{"formula": "strontium rhodium silicide (SrRh2Si2)", "sg": "Fddd, No. 70", "case": "neutral V_Si, μ_Si at the Si-rich limit", "xc": "ML-DFT-r2SCAN", "formation energy [eV]": 2.91}
{"formula": "Sc2GeSiO2", "sg": "P-4m2, No. 115", "case": "neutral V_O, μ_O at the O-rich limit", "xc": "ML-DFT-r2SCAN", "formation energy [eV]": 5.99}
{"formula": "gadolinium iron iodide (Gd7FeI12)", "sg": "R-3, No. 148", "case": "neutral V_I, μ_I at the I-rich limit", "xc": "ML-r2SCAN+rVV10", "formation energy [eV]": 3.33}
{"formula": "intermetallic CrNi3", "sg": "Pm-3m, No. 221", "case": "neutral V_Ni, μ_Ni at the Ni-rich limit", "xc": "ML-DFT-r2SCAN", "formation energy [eV]": 1.79}
{"formula": "NaSi2(AsO4)3", "sg": "R-3c, No. 167", "case": "neutral V_Si, μ_Si at the Si-rich limit", "xc": "ML-DFT-r2SCAN", "formation energy [eV]": 14.25}
{"formula": "intermetallic VZn", "sg": "Pmma, No. 51", "case": "neutral v_V, μ_V at the V-rich limit", "xc": "ML-DFT-r2SCAN", "formation energy [eV]": 1.82}
{"formula": "P2NiS7", "sg": "C2/m, No. 12", "case": "neutral V_P, μ_P at the P-rich limit", "xc": "ML-r2SCAN+rVV10", "formation energy [eV]": 2.12}
{"formula": "gallium aluminum sulfide (GaAlS3)", "sg": "Cc, No. 9", "case": "neutral V_S, μ_S at the S-rich limit", "xc": "ML-r2SCAN+rVV10", "formation energy [eV]": 2.05}
{"formula": "silver bismuth neptunium sulfide (AgBiNpS4)", "sg": "Imma, No. 74", "case": "neutral V_Bi, μ_Bi at the Bi-rich limit", "xc": "ML-r2SCAN+rVV10", "formation energy [eV]": 3.23}
{"formula": "CuO2", "sg": "P21/c", "case": "neutral O vacancy, O-rich", "xc": "ML-DFT-r2SCAN", "formation energy [eV]": 0.49}
{"formula": "HfTa4NbO5", "sg": "P21", "case": "neutral O vacancy, O-rich", "xc": "ML-DFT-r2SCAN", "formation energy [eV]": 5.36}
{"formula": "intermetallic IrZn2", "sg": "P4/mmm, No. 123", "case": "neutral V_Ir, μ_Ir at the Ir-rich limit", "xc": "ML-DFT-r2SCAN", "formation energy [eV]": 0.78}
{"formula": "calcium palladium phosphide (Ca2Pd2P)", "sg": "Immm, No. 71", "case": "neutral V_P, μ_P at the P-rich limit", "xc": "ML-DFT-r2SCAN", "formation energy [eV]": 2.95}
{"formula": "potassium lithium barium bromide (K2LiBaBr5)", "sg": "Cmc2_1, No. 36", "case": "neutral V_Br, μ_Br at the Br-rich limit", "xc": "ML-r2SCAN+rVV10", "formation energy [eV]": 3.96}
{"formula": "Mg2Sc4B3N3", "sg": "Pc, No. 7", "case": "neutral V_B, μ_B at the B-rich limit", "xc": "ML-DFT-r2SCAN", "formation energy [eV]": 1.95}
{"formula": "actinium scandium tungsten oxide (AcScWO6)", "sg": "P-31c, No. 163", "case": "neutral V_O, μ_O at the O-rich limit", "xc": "ML-DFT-r2SCAN", "formation energy [eV]": 5.96}